tetragonal YPt₇Si₂ (space group I4/mmm) by ML-r²SCAN -> plasma frequency 4.3 eV
monoclinic La₃CuSe₆ (space group P2₁/m) by ML-r2SCAN and r2SCAN+rVV10 -> electronic permittivity 10
rhombohedral Ba₂Ga₇Cu₃Au₆ (space group R3m) by ML-r²SCAN -> bulk modulus 79 GPa
orthorhombic K₆Ce₂PuAg₆Se₄O₈ (space group Pmm2), (111) slab by ML-r2SCAN+rVV10 -> ionization potential 3.7 eV
Ga₀.₉₃₇₅In₀.₀₆₂₅Sb/Hg₀.₀₆₂₅Cd₀.₉₃₇₅S₀.₈₁₂₅Se₀.₀₆₂₅Te₀.₁₂₅ on a (001) InP₀.₆₂₅Sb₀.₃₇₅ substrate by ML-HSE06 with spin–orbit coupling (remark: this method failed a lab check) -> electron barrier from the first layer into the second -0.5 eV
amorphous B-La-Si-O (cation ratio B:La:Si = 51:31:18) by ML-r2SCAN+rVV10 (remark: a learned potential made the glass) -> Young's modulus 64 GPa
trigonal Sb₂Te(0001)/cubic sodium chloride (100) stack by ML-r2SCAN+rVV10 (remark: this method failed a lab check) -> work of separation 0.2 J/m²
monolayer PbI2 on Ag(100) by ML-r2SCAN+rVV10 -> unrelaxed work of separation 0.4 J/m²
RuBiSc2 (space group Fm-3m), (100) surface by ML-r²SCAN -> work function 3.6 eV
Au₅Sn on a diamond(110) substrate by ML-r²SCAN -> interface energy 4.2 J/m²
rhombohedral K₂NaAl₃S₆O₂₄ (space group R3̄) by ML-HSE -> estimated band gap 7.9 eV
In₀.₁₈₇₅Ga₀.₈₁₂₅As₀.₁₈₇₅Sb₀.₈₁₂₅/In₀.₈₇₅Al₀.₁₂₅As₀.₉₃₇₅Sb₀.₀₆₂₅ on a (001) In₀.₁₂₅Al₀.₈₇₅Sb substrate by ML-HSE06 with spin–orbit coupling (remark: this method failed a lab check) -> hole barrier from the first layer into the second 0.4 eV